Estimates from a network trained on simulations for known or invented materials:

Co1 Ir2 Zn1 (space group I4/m) by ML-r2SCAN => hydrostatic bulk modulus 244 GPa
Al1 Pt1 Sm1 (space group Pnma) by ML-r2SCAN => hydrostatic bulk modulus 115 GPa
Al2 Fe1 O1 Ti4 (space group P-3m1) by ML-r2SCAN => hydrostatic bulk modulus 136 GPa
As1 Mn1 O6 Sc1 (space group P-31c) by ML-r2SCAN+U => hydrostatic bulk modulus 175 GPa
CaGaSbO5 (space group C2/c) by ML-r2SCAN => hydrostatic bulk modulus 113 GPa
Ca8 Ge1 Ni1 O16 Pt2 (space group C2) by ML-r2SCAN => hydrostatic bulk modulus 117 GPa
GaScO3 (space group P21/m) by ML-r2SCAN => hydrostatic bulk modulus 128 GPa
Au1 Y4 Zn3 (space group R-3m) by ML-r2SCAN => hydrostatic bulk modulus 72 GPa
La1 Rh3 Si1 (space group I4mm) by ML-r2SCAN => hydrostatic bulk modulus 154 GPa
CaSc2Au3 (space group P4/mmm) by ML-r2SCAN => hydrostatic bulk modulus 87 GPa
Zn8Co2Cu4SnPd8 (space group Amm2) by ML-r2SCAN => hydrostatic bulk modulus 152 GPa
YRuVO (space group R-3m) by ML-r2SCAN => hydrostatic bulk modulus 152 GPa